Estimates, from a fitted model

# ML-estimated enthalpy of formation [eV/atom]
Sr3Sc2S6: -2.33
IrIn4: -0.23
C2/c CrH8O8: -1.06
B4.222C0.8Si0.2: -0.11
Re2GeO5: -1.58
Pnma CdAgF3: -1.88
BiSF: -1.30
EuCu: -0.17
TaAs4: -0.34
MnBe12: -0.08
Cs2Ca3Ti3SnSe12: -1.42
TbReSi2: -0.64
CsAlSbNO6: -1.82
copper(II) iodide: -0.23
NaSi4: -0.03
C2/m Eu4TiO8: -3.46
BiFe0.45Al0.55O3: -1.94
K2BaO2: -1.94
Ni2Ga: -0.36
ErSeCl: -2.31
TlBrO4: -0.24
V5Ga3: -0.26
HfP3: -0.78
Li2H2SeS5: -0.48